Estimates, from a fitted model

Each compound, then its ML-estimated enthalpy of formation ΔH_f [eV/at.]
EuSc2 -0.07
O8Ru3Zr -1.73
Sc2Se3 -1.91
N2O2Yb2 -2.26
TmRu2 -0.34
CaH4Br2O2 -1.52
Mn2Sm -0.07
AlYb [Pm-3m] -0.41
Cl4Sn -1.07
TeH2 0.10
Ba3F8 [P21] -3.57
Al11Tm3 -0.36
BaO5S2 -2.03
Fe6K4O11 -1.79
Be13Y -0.18
V2Yb 0.03